formula; space group; theory; result
BaSrZnP2; Cmc21, No. 36; ML-r²SCAN and r²SCAN+rVV10; highest polar longitudinal optical phonon frequency 306 cm^-1
Mg2Ni3Ge; P63/mmc, No. 194; ML-r²SCAN; largest principal plasma frequency 4.57 eV
Be3PbS2F6; P-3m1; ML-r²SCAN; m*_DOS,h 6.1 m₀
Y8NiTe4S3; R-3m; ML-r²SCAN; reflectance at 450 nm 26.5 %
YNi3; R-3m, No. 166; ML-r²SCAN; fractional change in magnetic moment per fractional change in volume 2.44
ordered MgSn0.5Ge0.5Se2; P2/m, No. 10; ML-r²SCAN+rVV10; E-modulus 92 GPa
Ca2GaTaO6; I4/m, No. 87; ML-r²SCAN; m_h* (ab plane) 2.58 m₀
Th6AlV2In10Ir3; C2/m, No. 12; ML-r²SCAN; L* (CIELAB colour) 79.5
Sr4HoSi3Ge2Rh7; P42/mcm, No. 132; ML-r²SCAN; hyperbolic bandwidth 0.000 eV
NiCu2O2; I41/amd, No. 141; ML-r²SCAN; longitudinal acoustic velocity 4.81 km s⁻¹
TlScHf2S6; P-31m, No. 162; ML-r²SCAN shifted to the HSE06 gap; RI at 589 nm 2.81
Fr2NaAlF6; R-3m, No. 166; ML-r²SCAN+SOC; CB spin splitting 0.0 meV
silver tetrachloroaurate (AgAuCl4); Fddd, No. 70; ML-r²SCAN; estimated dE_g/d ln V 2.29 eV
Ir4NiRh5; P2/m, No. 10; ML-r²SCAN; interband ε_2 at 3 eV 17.1
F-43m GaN(110) on P42/mnm MgSb2O6(100); -; ML-r²SCAN+rVV10 with HSE06 band edges; conduction band offset E_c(film) − E_c(substrate) 1.36 eV
Pd2Sc4Fe3; C2/m, No. 12; ML-r²SCAN; minimum plasma frequency 2.13 eV
Lu3Sc5Ni8; Pm-3m, No. 221; ML-r²SCAN; spin polarisation of the current 19 %
InB4Sb5; Imm2, No. 44; ML-r²SCAN+rVV10 and r²SCAN; centre of the most intense infrared absorption band 618 cm^-1
Dy6Hf18ZnGe15; Imm2, No. 44; ML-r²SCAN; interband ε_2 at 1 eV 24.4
SrMoF6; P312, No. 149; ML-r²SCAN+U shifted to the HSE06 gap; optical absorption edge at 1 μm⁻¹ (direct transitions only) 5.21 eV
SrZnTe2O8; I-4m2, No. 119; ML-r²SCAN; energy of the next conduction band above the lowest one 2.45 eV
NaScZrO4; Pnma, No. 62; ML-r²SCAN; reflectivity below the band gap 0.110
Mg8AuGa2; Immm, No. 71; ML-r²SCAN; real part of the relative permittivity at 633 nm -17.3
Cs2Na6LiIn4O6F9; P21/m, No. 11; ML-r²SCAN shifted to the HSE06 gap; optical birefringence (λ → ∞) 0.036